ZnBeO2 (space group Pna21, #33), at a temperature of 300 K; ML-r²SCAN; lattice thermal conductivity in 100 nm grains 9.4 W/(m K)
Bi2O2(CN2) (space group P-3m1, #164), at a temperature of 300 K; ML-r²SCAN; lattice thermal conductivity in 100 nm grains 1.93 W/(m K)
CsTaTi4F16 (space group Imma, #74), at a temperature of 300 K; ML-r2SCAN+rVV10; lattice thermal conductivity in 100 nm grains 1.45 W/(m K)
NaYMgMoO6 (space group P21), at 300 K; ML-r²SCAN; lattice thermal conductivity in 100 nm grains 2.65 W/(m K)
K2Zn3S4 (space group P63/mmc, #194), at a temperature of 300 K; ML-r2SCAN+rVV10; lattice thermal conductivity in 100 nm grains 1.34 W/(m K)
RaAl2O(BO3)2 (space group R32, #155), at a temperature of 300 K; ML-r²SCAN; lattice thermal conductivity in 100 nm grains 1.69 W/(m K)
TaZn2InAgAsO8 (space group P-1, #2), at a temperature of 300 K; ML-r²SCAN; lattice thermal conductivity in 100 nm grains 1.48 W/(m K)
PaTaO5 (space group Pbcm), at 300 K; ML-r2SCAN+rVV10; lattice thermal conductivity in 100 nm grains 5.2 W/(m K)